Estimated by a model fitted to DFT

{"formula": "β-Si3N4", "sg": "P63/m", "case": "complex of Na in place of one Si atom and Ti replacing a Si atom", "xc": "ML-HSE06", "reaction energy gain for Na_Si(-3) + Ti_Si(0) → Na_Si–Ti_Si(-3) [eV]": 0.42}
{"formula": "zinc-blende GaAs", "case": "O on As's site next to interstitial Li", "xc": "ML-estimated HSE06", "binding energy of the 0 complex [eV]": 0.89}
{"formula": "monoclinic HfO2", "case": "interstitial Na next to interstitial O", "xc": "estimated HSE06", "binding energy (positive if they attract) (Na_i(+1) + O_i(-2) → Na_i–O_i(-1)) [eV]": 0.95}
{"formula": "2H-WS2", "sg": "P63/mmc", "case": "complex of one Se atom in place of a host S atom and an interstitial Ni atom at nearest-neighbour separation", "xc": "estimated HSE06", "binding energy (positive if they attract) (Se_S(0) + Ni_i(+1) → Se_S–Ni_i(+1)) [eV]": -0.09}
{"formula": "wurtzite AlN", "sg": "P63mc", "case": "Mn on the Al site next to O substituting for N", "xc": "ML-estimated HSE06", "binding energy associated with Mn_Al(-1) + O_N(+1) → Mn_Al–O_N(0) [eV]": 1.11}
{"formula": "β-Ga2O3", "case": "Ge atom occupying a Ga site beside substitutional C on the O sublattice", "xc": "ML-estimated HSE06", "pair binding energy (C_O(-2) + Ge_Ga(+1) → C_O–Ge_Ga(-1)) [eV]": 1.61}
{"formula": "rhombohedral LaAlO3", "case": "one W atom in place of a host La atom next to one Cr atom in an interstitial position", "xc": "surrogate HSE06", "neutral-state association energy [eV]": 1.84}
{"formula": "monoclinic ZrO2", "case": "Se_O-W_Zr complex", "xc": "ML-HSE06", "binding energy for all-neutral constituents [eV]": 0.49}
{"formula": "sapphire (Al2O3)", "case": "Fe on Al's site next to interstitial Cu", "xc": "estimated HSE06", "binding energy evaluated at the valence band's top [eV]": -1.5}
{"formula": "wurtzite ZnO", "case": "nearest-neighbor pair of Zr at a Zn site and C substituting for O", "xc": "surrogate HSE06", "binding energy (positive if they attract) (C_O(+2) + Zr_Zn(+2) → C_O–Zr_Zn(+4)) [eV]": -1.28}
{"formula": "low quartz (SiO2)", "case": "C occupying one Si site and a single P atom replacing O on neighbouring sites", "xc": "ML-estimated HSE06", "binding energy (positive if they attract) (C_Si(0) + P_O(-1) → C_Si–P_O(-1)) [eV]": 1.58}
{"formula": "silicon", "case": "interstitial N as a nearest neighbour of an interstitial Cr atom", "xc": "ML-estimated HSE06", "pair binding energy at total charge 0 [eV]": 1.89}